Formula, Method, Remark, p-type SBH [eV]
La2BiO2(103) (I4/mmm) deposited on CaSb2O6(10-11) (P-31m), ML-r2SCAN+rVV10 with HSE06 band edges, this method failed a lab check, 4.28
TmTl(110) (Pm-3m) deposited on Ca5P3O12F(0001) (P6_3/m), ML-r2SCAN+rVV10 with HSE06 band edges, this method failed a lab check; 4f levels left out, 5.54
Fm-3m Ir(111) on P-3m1 CaZn2P2(0001), ML-r2SCAN+rVV10 with HSE06 band edges, this method failed a lab check, 0.83
Sb(01-15) (R-3m) deposited on MoS2(0001) (P6_3/mmc), ML-r2SCAN+rVV10 with HSE06 band edges, this method failed a lab check, 1.10
W(100) (Im-3m) deposited on ZnTe(110) (F-43m), ML-r2SCAN+rVV10 with HSE06 band edges, this method failed a lab check, 1.15
Bi2Ir2O7(100) (Fd-3m) deposited on InGaZnO4(11-20) (R3m), ML-r2SCAN+rVV10 with HSE06 band edges, this method failed a lab check, 2.65
TaN(10-11) (P-62m) deposited on Ca3VN3(100) (Cmcm), ML-r2SCAN+rVV10 with HSE06 band edges, this method failed a lab check, 0.89
NbP(001) (I4_1md) deposited on Sr3Sn2O7(100) (Cmcm), ML-r2SCAN+rVV10 with HSE06 band edges, this method failed a lab check, 4.30